# Output of a DFT surrogate

R-3c Cr2O3(10-11)/R-3m SrCN2(01-12) stack by ML-r²SCAN+rVV10 (remark: this method failed a lab check) => separation work 1.30 J/m^2
P312 SrGeTeO6(11-20)/I41/amd Mo2N(100) stack by ML-r²SCAN+rVV10 (remark: this method failed a lab check) => separation work 2.90 J/m^2
Fm-3m PtIn2(111) on R-3m Bi2GeTe4(0001) by ML-r²SCAN+rVV10 (remark: this method failed a lab check) => separation work 0.53 J/m^2
Fm-3m Li2Te(110)/P213 FeSi(100) stack by ML-r²SCAN+rVV10 (remark: this method failed a lab check) => separation work 1.17 J/m^2